# Machine-learning estimates for materials that may not exist

We ran ML-r2SCAN+rVV10 with HSE06 band edges on an AlAs(110)/ZnV₂O₆(101̄) junction and found that its valence band lineup (film measured from the substrate) is 2.48 eV.
When an In₂O₃(100)/BeTe(110) junction is calculated with ML-r2SCAN+rVV10 with HSE06 band edges, the valence band lineup (film measured from the substrate) is -2.66 eV.
We ran ML-r2SCAN+rVV10 with HSE06 band edges on a MgS(100)/CdGeAs₂(101) junction and found that its valence band lineup (film measured from the substrate) is -1.50 eV.
When a ZnSe(110)/In₂O₃(110) junction is calculated with ML-r2SCAN+rVV10 with HSE06 band edges, the valence band lineup (film measured from the substrate) is 1.97 eV.
When Cc BiScO3(010) on Pm-3m SrTiO3(110) is calculated with ML-r2SCAN+rVV10 with HSE06 band edges, the valence band lineup (film measured from the substrate) is 0.10 eV.
When a TiPtGe(110)/Gd₃NbO₇(100) junction is calculated with ML-r2SCAN+rVV10 with HSE06 band edges (remark: 4f levels left out), the valence band lineup (film measured from the substrate) is 3.40 eV.
When an Y₃Al₅O₁₂(110)/SnO(001) junction is calculated with ML-r2SCAN+rVV10 with HSE06 band edges, the valence band lineup (film measured from the substrate) is -3.38 eV.
When a HfSe₂(0001)/HgCdTe₂(100) [zincblende (110)] junction is calculated with ML-r2SCAN+rVV10 with HSE06 band edges, the valence band lineup (film measured from the substrate) is -0.58 eV.
We ran ML-r2SCAN+rVV10 with HSE06 band edges on a TlErS₂(0001)/Ba₂ZnAs₂(010) junction (remark: 4f levels left out) and found that its valence band lineup (film measured from the substrate) is -0.64 eV.
When a MgF₂(110)/MgSe(100) junction is calculated with ML-r2SCAN+rVV10 with HSE06 band edges, the valence band lineup (film measured from the substrate) is -5.82 eV.
We ran ML-r2SCAN+rVV10 with HSE06 band edges on a RuS₂(100)/hexagonal MoTe₂(0001) junction and found that its valence band lineup (film measured from the substrate) is -0.66 eV.
We ran ML-r2SCAN+rVV10 with HSE06 band edges on a NbO₂(101)/Pr₂O₂Se(011̄1) junction (remark: 4f levels left out) and found that its valence band lineup (film measured from the substrate) is 0.70 eV.
We ran ML-r2SCAN+rVV10 with HSE06 band edges on a B₆O(011̄2)/Rb₂PtS₂(001) junction, lattice match 2 and found that its valence band lineup (film measured from the substrate) is -1.41 eV.
When a CrN(100)/Na₂O(111) junction is calculated with ML-r2SCAN+rVV10 with HSE06 band edges, the valence band lineup (film measured from the substrate) is 0.41 eV.
We ran ML-r2SCAN+rVV10 with HSE06 band edges on a NaMgAs(101)/SrTiO₃(100) junction and found that its valence band lineup (film measured from the substrate) is 2.86 eV.
When a KF(100)/Si(110) junction, lattice match 3 is calculated with ML-r2SCAN+rVV10 with HSE06 band edges, the valence band lineup (film measured from the substrate) is -4.60 eV.
When R3m Sb2TeSe2(0001) on Cc Cu2SiSe3(010) is calculated with ML-r2SCAN+rVV10 with HSE06 band edges, the valence band lineup (film measured from the substrate) is 0.20 eV.
When a CsBr(110)/InSb(100) junction is calculated with ML-r2SCAN+rVV10 with HSE06 band edges, the valence band lineup (film measured from the substrate) is -3.06 eV.
When Fm-3m Li3Sb(110) on I41/amd Mg2NF(001) is calculated with ML-r2SCAN+rVV10 with HSE06 band edges, the valence band lineup (film measured from the substrate) is 2.06 eV.
When P-3m1 La2O2S(0001) on Pm-3m BaSnO3(110) is calculated with ML-r2SCAN+rVV10 with HSE06 band edges, the valence band lineup (film measured from the substrate) is 1.50 eV.
We ran ML-r2SCAN+rVV10 with HSE06 band edges on P-4m2 Ga2AsP(100) [zincblende (110)] on I4/mmm Ba4As2O(101) and found that its valence band lineup (film measured from the substrate) is -0.41 eV.
When a PdSe(001)/MgO(100) junction is calculated with ML-r2SCAN+rVV10 with HSE06 band edges, the valence band lineup (film measured from the substrate) is 1.52 eV.
We ran ML-r2SCAN+rVV10 with HSE06 band edges on a Ca₂Ga₂O₅(010)/cubic SrSnO₃(100) junction, lattice match 4 and found that its valence band lineup (film measured from the substrate) is 0.82 eV.
We ran ML-r2SCAN+rVV10 with HSE06 band edges on a SiGe(110)/ZrSe₃(001) junction and found that its valence band lineup (film measured from the substrate) is 0.42 eV.